Compound & Space group & System & Functional & Remark & Result \\
\hline
silver & #194 & single copper impurity atom & ML-DFT (r2SCAN) & - & solution energy referenced to the solute's elemental chemical potential 0.44 eV \\
V3Sb on c-BN(110) & - & - & ML-r²SCAN with HSE06 band edges & this method failed a lab check & n-type Schottky barrier height 3.17 eV \\
Co2GeP & #31 & (010)-oriented surface & ML-DFT (r2SCAN) & - & surface energy per unit area 1.88 J/m^2 \\
LaYNiGa2 & #63 & - & ML-DFT (r2SCAN) & - & shear modulus G 29.2 GPa \\
La8Ir3PTe3 & R-3m & (10-11) surface & ML-r²SCAN+rVV10 & - & WF 3.26 eV \\
BeCu on 3C-SiC(110) & - & - & ML-DFT (r2SCAN) & - & specific interfacial energy 2.24 J/m^2 \\
glassy Ta–Hf–O (27.83 at.% Ta, 0.86 at.% Hf and 71.31 at.% O) & - & - & ML-r²SCAN with HSE06's shift & a learned potential made the glass; this method failed a lab check & estimated Tauc optical gap 4.66 eV \\
P63/mmc TaS2(0001) on Fm-3m MgO(100) & - & - & ML-r²SCAN+rVV10 & this method failed a lab check & work of separation per unit area 0.48 J/m^2 \\